Surrogate-model predictions

Q: What does surrogate hybrid DFT (HSE06) give for the C-Nb pair (C_Hf–Nb_Si) in HfSiO₄ (hafnium silicate) in I4₁/amd?
A: The binding energy ((C_Hf–Nb_Si)⁴⁻ formed from C_Hf³⁻ + Nb_Si¹⁻, positive if bound) is 2.34 eV.

Task: estimate the surrogate hybrid DFT (HSE06) result for the Be-F pair (Beᵢ–Fᵢ) in wurtzite gallium nitride in P6₃mc.
Answer: binding energy (neutral pair from neutral constituents, positive if bound) 4.14 eV

Task: estimate the ML-estimated hybrid DFT (HSE06) result for the Zr-K pair (Zr_In–Kᵢ) in InGaZnO₄ (IGZO) in P2/m (long-range-ordered alloy).
Answer: binding energy (EF at the CBM, positive if bound) -0.24 eV

Q: What does surrogate hybrid DFT (HSE06) give for Fe on Al's site next to O on N's site in wurtzite AlN in P63mc?
A: The binding energy ((Fe_Al–O_N)⁰ formed from Fe_Al¹⁻ + O_N¹⁺, positive if bound) is 1.2 eV.

Q: What does estimated hybrid DFT (HSE06) give for the Y-O pair (Y_Hf–Oᵢ) in monoclinic hafnium oxide?
A: The binding energy (neutral pair from neutral constituents, positive if bound) is 1.08 eV.

Task: estimate the ML-predicted hybrid DFT (HSE06) result for the Mo-Sb pair (Mo_W–Sb_W) in tungstenite (tungsten disulfide) in P6₃/mmc.
Answer: binding energy (neutral pair from neutral constituents, positive if bound) -0.16 eV

Task: estimate the ML-estimated hybrid DFT (HSE06) result for the Hf-Y pair (Hf_Si–Y_Si) in alpha-quartz silica in P3₂21.
Answer: binding energy ((Hf_Si–Y_Si)¹⁻ formed from Hf_Si⁰ + Y_Si¹⁻, positive if bound) -0.07 eV

Q: What does ML-estimated hybrid DFT (HSE06) give for a vacancy of Si next to interstitial vanadium (V, which isn't a vacancy) in β-Si3N4 in P63/m?
A: The binding energy (neutral pair from neutral constituents, positive if bound) is 8.61 eV.